Approximate values from a learned model (not simulated directly):

C₈HfO₂₀Zr₃ (space group P2₁2₁2₁, #19)
functional: ML-DFT-r2SCAN
spacing of the two lowest CBs: 0.01 eV

O₆TiY₂Zn (space group R3, #146)
functional: ML-DFT-r2SCAN
spacing of the two lowest CBs: 0.09 eV

BrLaTe (space group P2₁/c, #14)
functional: ML-r²SCAN+rVV10
spacing of the two lowest CBs: 0.06 eV

Ba2Te3O8 (space group C2/c)
functional: ML-r²SCAN+rVV10
spacing of the two lowest CBs: 0.01 eV